monolayer Sb2Te3 on MoSi2(110) by ML-r2SCAN+rVV10 -> unrelaxed work of adhesion 1.23 J m⁻²
ordered CrSi0.6Sn0.4Se3 (Pm) by ML-r2SCAN+rVV10 -> hole mass 1.66 m₀
Pm-3n W(100) on Fm-3m ZrO2(110) by ML-r2SCAN+rVV10 with HSE06 band edges (remark: this method failed a lab check) -> electron Schottky barrier 1.06 eV
amorphous Al72Cu18Zr10 oxide by ML-r2SCAN with HSE06's shift (remark: a learned potential made the glass; this method failed a lab check) -> predicted band gap energy by the Tauc method 4.50 eV
In2 Mg2 Se5 (P-3m1), substitutional Ca impurity at the Mg site (Ca(Mg)), at the defect's most favorable μ limit by ML-r2SCAN+rVV10 with HSE06 band edges (remark: further charges may be stable) -> formation energy ΔEf with the Fermi level at the center of the bandgap 0.06 eV
amorphous silicon aluminum strontium oxynitride (Al/(Si+Al+Sr) = 0.33, Sr/(Si+Al+Sr) = 0.03, N/(N+O) = 0.1) by ML-HSE06 (remark: a learned potential made the glass) -> predicted Eg including tail states 5.00 eV
Al2 La9 Mg1 N37 Si19 (P1) by ML-r²SCAN -> predicted E_gap 3.05 eV
IrTe2–HfSe2 monolayer interface by ML-r2SCAN+rVV10 -> unrelaxed work of adhesion 0.28 J m⁻²
a-Si0.84Mg0.1Y0.06O1.87 by ML-HSE06 (remark: a learned potential made the glass) -> predicted Eg including tail states 5.88 eV
amorphous Si92Bi8 oxide by ML-r2SCAN+rVV10 (remark: a learned potential made the glass) -> density ρ 2.68 g/cm3
bilayer Ni(OH)2 by ML-r2SCAN+rVV10 (remark: this method failed a lab check) -> separation work 0.643 J m⁻²
rhombohedral SrCN2(01-12) deposited on orthorhombic MgGeN2(100) by ML-r2SCAN+rVV10 (remark: this method failed a lab check) -> interface separation energy 1.16 J m⁻²